amorphous Al72Sc13Si10Sr5 oxide by an ML model of a learned potential => density 3.06 g/cm³
amorphous Si55Ge18Te20S7 by an ML model of a learned potential => density 3.97 g/cm³